We used a machine-learned model to estimate what the named method would give for every value below; these are not calculations or measurements. Some random noise has been added.

We consider Sn(100)/rhombohedral MoB2-type MoB2(10-14) with 4.3e14 atoms/cm² of Ti between film and substrate (remark: not checked against measurements), for which the surrogate r2SCAN relaxed interfacial work of separation is about 1.87 J/m².
The short answer is that the surrogate r2SCAN+rVV10 relaxed separation work for W(110) in contact with TaN(001) (rock salt structure) across an interface containing 9.4 atoms of S per square nanometre (remark: this method has passed no lab check, and failed one on pairs that react) is 1.3 J/m2.
For reference, the surrogate r2SCAN work of separation (relaxed, with the impurity staying on whichever surface gives the lower energy) for the interface between Mo(110) and Mo-ended cubic perovskite-type SrMoO3(001) containing F at an areal density of 6.4 nm^-2 (remark: not checked against measurements) is about 1.0 J/m².
Applied to TiN(001) on α-cristobalite-type SiO2(001) with 1.3e15 Al atoms per square centimetre where the two meet (remark: this method failed a lab check: a work of adhesion's change between two substrates), surrogate r2SCAN+rVV10 gives the work of adhesion (energy per area to part the interface into relaxed surfaces, leaving the impurity where the energy is lower) as 2.1 J/m².
For the Cr(110)/Ta2C(01-11) (anti-CdI2 structure) boundary decorated with 9.2 atoms of O per square nanometre (remark: not checked against measurements), surrogate r2SCAN gives the relaxed film-substrate work of separation as about 2.2 J/m².
The table lists the surrogate HSE06 defect-pair binding energy for Au at an interstitial site as a nearest neighbour of one Fe atom in place of a host Ce atom in fluorite CeO2 (remark: all defects neutral) as 3.7 eV.
This section concerns the 1NN complex of an extra Fe atom between lattice sites with a vacancy on the Ge sublattice in SiGe, ordered as zinc blende (the real alloy is random) (remark: all defects neutral), whose pair binding energy in surrogate HSE06 is 3.2 eV.
What does surrogate HSE06 give for the trapping energy (energy released when the neutral cluster binds one more neutral interstitial) of Cu at an interstitial site trapped by a dopant-vacancy complex of composition Al3V in Ge (Fd-3m)? 2.7 eV.
Density functional theory with surrogate HSE06 puts the pair binding energy (neutral charge states, negative if unbound) for the 1NN complex of one Pd atom in an interstitial position with an extra Na atom between lattice sites in BAs at 1.75 eV.
The surrogate HSE06 value of the total binding energy (fully separated minus clustered, neutral charge states throughout) for the vacancy-centred Bi2Te2V cluster in Si is 9.1 eV.
The value we adopt for the surrogate HSE06 binding energy of germanium with the Li_i defect sitting right next to an extra Li atom between lattice sites (remark: all defects neutral) is 0.58 eV.
In the case of a layer of Au(111) on a substrate of corundum-type Ga2O3(11-20) with O impurities at 3.9e14 cm⁻² sandwiched between them (remark: this method failed a lab check: a work of adhesion's change between two substrates), the relaxed interfacial work of separation from surrogate r2SCAN+rVV10 is 1.3 J/m2.
For a defect pair in TiO2 (I41/amd) with Al at an interstitial site next to one Cl atom in an interstitial position, we find the surrogate HSE06 binding energy (neutral pair relative to its separate neutral parts, positive if bound) to be 3.35 eV.
The surrogate HSE06 result for the overall binding energy of the dopant-decorated vacancy As2P2V in germanium (remark: all defects neutral) is 5.98 eV.
Modelling a defect pair in SiGe with Co substituting for Si next to Cr at an interstitial site with surrogate HSE06, one finds that the pair binding energy (neutral charge states, negative if unbound) is 2.1 eV.
For one S atom in place of a host O atom directly beside Be substituting for La in LaAlO3 (R-3c) (remark: all defects neutral), the surrogate HSE06 pairwise binding energy is 1.6 eV.
The predicted defect-pair binding energy for Sn on the Ge sublattice and a substitutional P atom in adjacent positions in the germanium lattice (remark: all defects neutral), using surrogate HSE06, is 0.78 eV.
